## Sr2YAg5Se6 (C2/m)
ML-r2SCAN+rVV10 results
valence-band hole effective mass: 0.72 m₀

## SiO₂/HfO₂ (amorphous, dipole layer: Ra oxide, cation dose: 3.6×10¹⁴/cm²)
ML-r²SCAN results
remark: a learned potential made the glass; this method failed a lab check; the HfO2 is largely crystalline
change in threshold voltage: -1.120 V

## ScPd₂In₂ (P3̄m1), neutral Sc-site vacancy, scandium chemical potential at its upper limit
ML-r²SCAN results
defect formation energy: 3.02 eV

## LaCo₆Ru₆B₆ (R3̄m)
ML-r²SCAN results
predicted band gap: 0.00 eV

## amorphous Sn54Ga22Si20Zn4 oxide
ML-r²SCAN results
remark: a learned potential made the glass
ε(0): 11.6

## Sc₂Se₂S (Cmc2₁)
ML-HSE results
predicted band gap: 1.68 eV

## InP/InₓGa₁₋ₓAs (x = 0.625) heterojunction on Si₀.₃₄₃₇₅Ge₀.₆₅₆₂₅(001)
ML-HSE06 + spin-orbit coupling results
remark: this method failed a lab check
barrier height for electrons going from InP to In₀.₆₂₅Ga₀.₃₇₅As: -0.32 eV

## KTaO₃/LaLuO₃ heterojunction on KTa₀.₅Nb₀.₅O₃(001)
an ML model of a dielectric-dependent hybrid + spin-orbit coupling results
remark: this method failed a lab check
barrier height for electrons going from KTaO₃ to LaLuO₃: 3.29 eV

## Zr4SnGe (P4/mcc), (101) surface
ML-r²SCAN results
r²SCAN adsorption energy of H: -1.10 eV

## CsAgMgCl₄ (P2₁/m)
ML-HSE results
predicted band gap: 4.74 eV

## Mg₂RhCu₃ (R3̄m)
ML-r²SCAN results
plasma frequency: 5.10 eV

## lead bismuth niobate (Cmc2₁)
ML-r2SCAN+U and HSE06 results
static dielectric constant: 81

## NaNbO₃/YScₓIn₁₋ₓO₃ (x = 0.5) heterojunction on PbSnO₃(001)
an ML model of a dielectric-dependent hybrid + spin-orbit coupling results
remark: this method failed a lab check
barrier height for electrons going from NaNbO₃ to YSc₀.₅In₀.₅O₃: 2.93 eV

## BaSrZr₃W₂CrS (P4/nmm)
ML-r²SCAN results
bulk modulus: 61 GPa

## beta-bismuth(III) oxide, Hf substitutional on Bi, under the most favorable growth conditions for the defect
ML-r2SCAN with HSE06 band edges results
remark: further charges may be stable
formation energy ΔEf with the Fermi level at the center of the bandgap: 0.36 eV

## TlH2AsO4 (I-42d)
ML-r²SCAN results
average linear thermal expansion coefficient at 300 K: 19.4 10⁻⁶/K

## CdCaSn₂O₆ (Pmn2₁)
ML-r²SCAN results
E_f: -2.07 eV/atom

## LaAl₃Te₆(010) (P2/c), from the bulk band edges
ML-r²SCAN results
IP: 5.50 eV

## InₓGa₁₋ₓAs (x = 0.375)/In₀.₁₂₅Al₀.₈₇₅As₀.₃₁₂₅P₀.₆₈₇₅ heterojunction on AlAs(001)
ML-HSE06 + spin-orbit coupling results
remark: this method failed a lab check
barrier height for electrons going from In₀.₃₇₅Ga₀.₆₂₅As to In₀.₁₂₅Al₀.₈₇₅As₀.₃₁₂₅P₀.₆₈₇₅: 0.27 eV

## CuPt₃Se₈ (R3̄m)
ML-r2SCAN+rVV10 results
modulus of elasticity in shear: 19.7 GPa

## Zr₂Sc₈TaZnPd₂ (P4/mmm)
ML-r²SCAN results
plasma frequency: 2.70 eV

## Ag₂Al₃ (P3̄m1)
ML-PBEsol + spin-orbit coupling results
electron-phonon resistivity at 300 K: 8.2 μΩ-cm

## Mg2FeRh5B2 (P4/mbm), Fe and Mg on each other's sites, charge: 0
ML-r²SCAN results
ΔE for site exchange of a nearby atom pair: 0.76 eV

## Zn₃Ga₇Sn₃N₁₃ (P6₃)
ML-r²SCAN results
predicted band gap: 1.02 eV

## molybdenum ditelluride (R3m), H interstitial
ML-r2SCAN+rVV10 with HSE06 band edges results
remark: further charges may be stable
(+1/0) donor level above the valence band: 1.00 eV

## CuAg₅In(112) (I4̄m2)
ML-r²SCAN results
E_surf: 0.91 J/m2

## Hf₃Zr₂In₂Si₂ (P2₁/c)
ML-r²SCAN results
predicted band gap: 0.00 eV

## NbRh on Si(001)
ML-r2SCAN with HSE06 band edges results
remark: this method failed a lab check
φBn: 0.51 eV

## Li₂TaAl₆Mo₃O₂₁ (P3m1)
ML-PBEsol+U results
electronic dielectric constant: 4.22

## CaZn(211) (Pm3̄m)
ML-GGA-PBEsol results
work function: 2.95 eV

## HfCo₂ on GaN(0001̄)
ML-r²SCAN results
interface energy E_int: 0.33 J/m2

## Mo₂CrSi₂ (P4/mbm)
ML-r²SCAN results
modulus of elasticity in shear: 115 GPa